Surrogate-model predictions

Fm-3m ErAs(100) on Pm-3m BaSnO3(110) was studied in ML-estimated r²SCAN+rVV10 (remark: this method failed a lab check: work of separation), where its work of interfacial separation equals 1.41 J/m2.

Pm-3m TbHg (110) deposited on Cmcm Pd3S (111) was studied in ML-estimated r²SCAN+rVV10, where its work of interfacial separation equals 3.14 J/m2.

I-42d CuInSe2 (101) deposited on Fd-3m Ge (111) was studied in ML-estimated r²SCAN+rVV10, where its work of interfacial separation equals 1.16 J/m2.

Within ML-estimated r²SCAN+rVV10, Fd-3m NdPt2(100) on P4/mmm CoPt(001) is found to have a work of interfacial separation of 4.05 J/m2.

P63mc ZnO(0001)A on P-3m1 SrZn2As2(0001) was studied in ML-estimated r²SCAN+rVV10, where its work of interfacial separation equals 1.57 J/m2.

Within ML-estimated r²SCAN+rVV10, P42/ncm AuI (001) deposited on P-3m1 MgCl2 (0001) is found to have a work of interfacial separation of 0.17 J/m2.

Within ML-estimated r²SCAN+rVV10, Fm-3m ThO2 (111) deposited on I4/mcm TlInTe2 (110) is found to have a work of interfacial separation of 0.5 J/m2.

Within ML-estimated r²SCAN+rVV10, P-6m2 TaN (11-20) deposited on R-3 ZnGeO3 (0001) (remark: this method failed a lab check: work of separation) is found to have a work of interfacial separation of 2.08 J/m2.

Sr (111) in contact with Si-terminated W5Si3 (110) was studied in ML-estimated r²SCAN+rVV10 (remark: this method has passed no lab check, and failed one on pairs that react), where its work of separation (WoS) equals 1.85 J/m2.

Ni (111) in contact with NiSi (210) was studied in ML-estimated r²SCAN+rVV10 (remark: this method has passed no lab check, and failed one on pairs that react), where its work of separation (WoS) equals 3.79 J/m2.

R-3m LiPb (10-11) deposited on Fm-3m Li3Sb (100) was studied in ML-estimated r²SCAN+rVV10 (remark: this method failed a lab check: work of separation), where its work of interfacial separation equals 0.93 J/m2.

Within ML-estimated r²SCAN+rVV10, Pm-3n Mo3Ge(111) on Fm-3m DyH2(111) is found to have a work of interfacial separation of 2.74 J/m2.

Cmcm ScGe (010) deposited on I4/m Ti5Se4 (100) was studied in ML-estimated r²SCAN+rVV10, where its work of interfacial separation equals 0.81 J/m2.

Within ML-estimated r²SCAN+rVV10, P-3m1 SrZn2As2 (0001) deposited on P-6m2 InSe (0001) is found to have a work of interfacial separation of 0.48 J/m2.

Within ML-estimated r²SCAN+rVV10, I41/amd YPO4 (110) deposited on C2/c LaNbO4 (010) is found to have a work of interfacial separation of 1.05 J/m2.

Within ML-estimated r²SCAN+rVV10, Os (0001) in contact with brookite-structured TiO2 (110) (remark: this method failed a lab check: a work of adhesion's change between two substrates) is found to have a work of separation (WoS) of 1.31 J/m2.

Within ML-estimated r²SCAN+rVV10, P6/mmm YB2(11-20) on I41md NbAs(103) is found to have a work of interfacial separation of 2.05 J/m2.

P63/mmc Ta2AlC (0001) deposited on P6/mmm FeSn (0001) was studied in ML-estimated r²SCAN+rVV10, where its work of interfacial separation equals 4.78 J/m2.

F-43m CdSe (110) deposited on P-4m2 Si3Ge (112) [diamond structure (110)] was studied in ML-estimated r²SCAN+rVV10, where its work of interfacial separation equals 1.23 J/m2.

I4/mcm TlInTe2 (110) deposited on Fddd Sc2Te3 (001) was studied in ML-estimated r²SCAN+rVV10, where its work of interfacial separation equals 0.67 J/m2.

Within ML-estimated r²SCAN+rVV10, P63/mcm Ta5N6 (0001) deposited on Pm-3m LaPd3 (111) is found to have a work of interfacial separation of 2.62 J/m2.

Within ML-estimated r²SCAN+rVV10, P4/mmm FePt(100) on I4/mcm Mo2B(001) is found to have a work of interfacial separation of 5.13 J/m2.

Within ML-estimated r²SCAN+rVV10, R-3m LaSb5O12 (10-14) deposited on Cmc21 K2Se3 (100) is found to have a work of interfacial separation of 0.91 J/m2.

Within ML-estimated r²SCAN+rVV10, P21/m TiS3 (001) deposited on R-3m CdCl2 (0001) is found to have a work of interfacial separation of 0.26 J/m2.

F-43m BP (110) deposited on Fm-3m KCl (110) was studied in ML-estimated r²SCAN+rVV10, where its work of interfacial separation equals 0.42 J/m2.

Pm-3m YB6 (111) deposited on Pnnm OsP2 (001) was studied in ML-estimated r²SCAN+rVV10 (remark: this method failed a lab check: work of separation), where its work of interfacial separation equals 2.53 J/m2.

Ga (010) in contact with TiO2-terminated SrTiO3 (001) was studied in ML-estimated r²SCAN+rVV10 (remark: this method failed a lab check: a work of adhesion's change between two substrates), where its work of separation (WoS) equals 0.78 J/m2.

I4/mmm Sr2ZnN2 (001) deposited on P-3m1 Pr2O2S (01-11) was studied in ML-estimated r²SCAN+rVV10, where its work of interfacial separation equals 1.11 J/m2.

Within ML-estimated r²SCAN+rVV10, C2/m Ca3V2O8 (100) deposited on I4/mmm KAgO (110) is found to have a work of interfacial separation of 0.8 J/m2.

Ag(111) on Si-ended RuSi(111) (caesium chloride structure) was studied in ML-estimated r²SCAN+rVV10 (remark: this method has passed no lab check, and failed one on pairs that react), where its work of separation (WoS) equals 2.3 J/m2.

Within ML-estimated r²SCAN+rVV10, I4/mcm Hf2Si (101) deposited on P6/mmm CoSn (10-10) is found to have a work of interfacial separation of 3.38 J/m2.

I-42d MgGeAs2 (001) deposited on F-43m AlAs (110) was studied in ML-estimated r²SCAN+rVV10, where its work of interfacial separation equals 1.37 J/m2.